Rough figures, taken from calculations and perturbed at random

With approximate HSE06, we obtain for the Y_Ge-Y_Ge pair in alpha-quartz GeO2 [P3121] (remark: Y_Ge–Y_Ge(-2) has rearranged away from the named sites) a 0/-2 thermodynamic level (from VBM) of 3.13 eV.
With approximate HSE06, we obtain for In on Zn's site next to Sn on Zn's site in wurtzite ZnO a binding energy, neutral complex from neutral partners of -0.11 eV.
Calculations on interstitially diffusing Mn with charge +3 in Sc2O3 (bixbyite, unpaired electrons: 4) with approximate HSE06 yield a migration enthalpy (in all three dimensions) of 0.88 eV.
With approximate HSE06, we obtain for substitutional Ta on the Zr sublattice in monoclinic ZrO2 a depth of the +1/0 level below the CBM of 0.58 eV.
With approximate HSE06, we obtain for La on Hf's site next to W on Hf's site in Hf0.5Zr0.5O2 in hafnia's polar orthorhombic form, with Hf and Zr in alternate (001) planes (remark: some electrons of La_Hf–W_Hf(-4) may be the host's own; some electrons of La_Hf–W_Hf(-5) may be the host's own; La_Hf–W_Hf(-5) may not be converged) a ε(-4/-5) − E_V of 5.27 eV.
With approximate r2SCAN, we obtain for the interstitial He atom in the 0 charge state in wurtzite BeO a long-range migration barrier (along [0 0 1]) of 1.89 eV.
Calculations on the first-neighbour pair formed by a vacancy on the Cu sublattice and a vacant Cu site in cuprite (Cu2O) with approximate HSE06 (remark: the host may rearrange around v_Cu(0)) yield a charge-neutral pair binding energy of 0.22 eV.
Calculations on Ti on the Al sublattice as a nearest neighbour of Si at a site normally held by Al in corundum (Al2O3) with approximate HSE06 yield a thermodynamic charge transition level (-3/-4) from the valence band of 8.65 eV.